hexagonal AlCuHfPd (space group P$\bar{6}$m2)
functional: ML-r2SCAN
plasma frequency: 3.75 eV

TiVW2 (space group P4/mmm)
functional: ML-r2SCAN
plasma frequency: 6.90 eV

tetragonal Ag$_{2}$Ge$_{3}$Sc$_{2}$Te (space group P4/nmm)
functional: ML-r2SCAN
plasma frequency: 4.12 eV

rhombohedral Ca$_{3}$CoSr$_{8}$ (space group R3m)
functional: ML-r2SCAN
plasma frequency: 1.86 eV